# A fitted model's guesses for known or invented materials (not calculations)

Task: estimate the ML-r2SCAN+rVV10 result for a-Zr₂₅.₈La₁₂.₇O₄₃N₁₈.₄ (remark: a learned potential made the glass).
Answer: density 5.75 g/cm^3